Estimates from a network trained on simulations for materials that may not exist (not simulated directly).

## triclinic CsSnSeO2 [P-1, no. 2]
ML-r2SCAN+rVV10 results
CBM effective mass: 0.75 m₀